Machine-learning estimates, not calculations

Crystal  Symmetry  System  Functional  Remark  Result
ceria (CeO2)  Fm-3m  Sc on Ce's site next to interstitial H  ML-estimated HSE  -  pairing energy (positive = bound) for neutral pair from neutral constituents 3.21 eV
monoclinic ZrO2  P21/c  substitutional Be on the Zr site neighboring substitutional Sr on the Zr site  ML-predicted HSE  -  pairing energy (positive = bound) for Be_Zr⁰ + Sr_Zr²⁻ -> (Be_Zr–Sr_Zr)²⁻ 1.71 eV
Si3N4  P63/m  Se migration by the vacancy mechanism, β-phase, on N's site, paired with a vacancy of N, charge +2  estimated r²SCAN  -  migration barrier 4.97 eV
monoclinic HfO2  P21/c  Ag on Hf's site next to Ca on Hf's site  ML-HSE  -  pairing energy (positive = bound) for Ag_Hf²⁻ + Ca_Hf²⁻ -> (Ag_Hf–Ca_Hf)⁴⁻ -0.39 eV
2H-MoS2  -  substitutional Ga on the Mo site neighboring Li at an interstitial site  ML-HSE  shallow levels aren't counted  (0/1−) charge transition level above the VBM 0.18 eV
cubic In2O3  -  substitutional Al on the In site neighboring C at an interstitial site  estimated HSE  shallow levels aren't counted  (4+/2+) charge transition level above the VBM 1.83 eV
orthorhombic YF3  -  interstitial N diffusion, +1 charge state  ML-estimated r²SCAN  -  migration barrier 0.92 eV
alpha-BeO  -  Li at an interstitial site neighboring N at an interstitial site  ML-predicted HSE  -  pairing energy (positive = bound) for Li_i¹⁺ + N_i⁰ -> (Li_i–N_i)¹⁺ 0.39 eV